In place of calculations or measurements, all entries below give a machine-learned model's estimate of what the named method would yield. Some random noise has been added.

For W_Zn–Sb_S in zinc-blende ZnS, the Eb (positive if bound) for neutral pair from neutral constituents at the ML-HSE06 level of theory is 3.94 eV.
What does ML-HSE06 give for the binding energy (positive if they attract) (between neutral defects) of Sr substituting for Al neighboring Cd substituting for Al in θ-Al2O3 (C2/m)? 0.20 eV.
Property: binding energy (positive if they attract) (between neutral defects); system: a Ti atom occupying a La lattice site neighboring a Mo atom occupying a La lattice site in A-lanthanum sesquioxide; ML-HSE06 value: 0.26 eV.
The short answer is that the ML-HSE06 complex binding energy for neutral pair from neutral constituents (positive if bound) for an interstitial titanium atom next to a bismuth substitutional on zirconium in monoclinic ZrO2 (P2_1/c, monoclinic) is 2.16 eV.
With the ML-HSE06 functional, the E_bind (neutral defects, positive means attraction) for an As–Si defect pair (AsS–SiS) in 2H-tungsten disulfide (P63/mmc) works out to 0.7 eV.
System: the Zr–Hf complex (Zr_i–Hf_Al) in θ-Al2O3; functional: ML-HSE06; binding energy of the complex (neutral pair from neutral constituents, isolated defects minus complex): about -0.40 eV.
According to ML-HSE06, the binding energy Eb (energy cost of separating the pair) for neutral pair from neutral constituents for an aluminum–hydrogen defect pair (Al_i–H_i) in rhombohedral LaAlO3 equals 1.7 eV.
The ML-HSE06 value of the association energy (neutral defects, energy cost of separating the pair) for the Sb–H complex (Sb_N–H_i) in 2H-aluminum nitride is 0.73 eV.
The entry for As substituting for O paired with a vanadium interstitial defect in hexagonal La2O3 (P-3m1) records the ML-HSE06 binding energy E_b for neutral pair from neutral constituents (positive if bound) as about 3.91 eV.
[ML-HSE06] The binding energy of the complex (neutral pair from neutral constituents, energy released on pairing) for a substitutional H impurity at the O site neighboring a substitutional Mo impurity at the Hf site in monoclinic HfO2 is -0.1 eV.
